Provenance: each value below was estimated by a machine-learned model emulating the named method, and none was calculated or measured. Some random noise has been added.

As for β-NaFeO2-type LiGaO2(010) covered first with 7.5e14 H atoms per square centimetre and then with Rh(111) (remark: not checked against measurements), the work of separation after relaxation with estimated r2SCAN comes out at 0.97 J/m².
The estimated r2SCAN+rVV10 data give the work of adhesion (energy per area to part the interface into relaxed surfaces, leaving the impurity where the energy is lower) for the interface between Ga(010) and Sr-ended cubic perovskite-type SrVO3(001) containing 4.1 atoms of H per square nanometre (remark: this method has passed no lab check, and failed one on pairs that react) as 0.6 J/m².
In the estimated r2SCAN description of Ti(0001) deposited over an amount of Ti equivalent to 0.25 ML on paratellurite-type TeO2(101) (remark: not checked against measurements), the impurity-modified work of separation is about 4.3 J/m².
Evaluating the work of separation (relaxed, with the impurity staying on whichever surface gives the lower energy) for Ag(111) in contact with Mo5Si3(101) (W5Si3 structure) across an interface containing a sheet density of 1.2e15 N atoms per cm² (remark: this method has passed no lab check, and failed one on pairs that react) with estimated r2SCAN+rVV10 gives about 1.50 J/m².
As for the NiAl(110)/VSi-ended A15-type V3Si(001) interface with 9.2e14 B atoms per square centimetre (remark: not checked against measurements), the separation energy per unit area (after relaxation, impurity kept on the side that minimizes the energy) with estimated r2SCAN comes out at about 3.1 J/m2.
The predicted relaxed adhesion energy (work per area to split the interface, minimized over which surface keeps the impurity) for a film of Os(0001) on B-ended ScB2(0001) (aluminium diboride structure) with S at 1/4 monolayer coverage at the interface (remark: not checked against measurements), using estimated r2SCAN, is 1.49 J/m2.
Estimated r2SCAN puts the work of separation after relaxation for the Al(001)/ζ-Fe2N-type Mo2C(110) interface with 12.6 atoms of O per square nanometre (remark: not checked against measurements) at about 0.98 J/m2.
Going by estimated r2SCAN, the relaxed work of separation (impurity left on the energetically preferred surface) for the Ru(0001)/Zr-ended CaZrO3(010) (orthorhombic perovskite structure) stack with H at 1/2 monolayer coverage between the layers (remark: not checked against measurements) should be 0.5 J/m².
With the estimated r2SCAN+rVV10 functional, the interfacial work of separation (both surfaces relaxed, impurity retained by the one that binds it more strongly) for CoSi2(111) (fluorite structure) coated with NiAl(110), with 1.1e15 N atoms per square centimetre at the boundary (remark: this method has passed no lab check, and failed one on pairs that react) works out to 2.8 J/m².
The relaxed separation work (lower of the values for leaving the impurity on the film or on the substrate) obtained with estimated r2SCAN for the Ca(001)/Ga2O3(100) (β-gallia structure) interface with an amount of Al equivalent to 1/3 ML (remark: not checked against measurements) is 1.74 J/m².
Estimated r2SCAN+rVV10 puts the film-substrate work of separation (including relaxation, with the impurity remaining on the surface where it is more stable) for TiN(001) in contact with anti-CdI2-type Ta2C(01-11) across an interface containing H impurities at 4.8e14 cm⁻² (remark: this method has passed no lab check, and failed one on pairs that react) at 1.8 J/m².
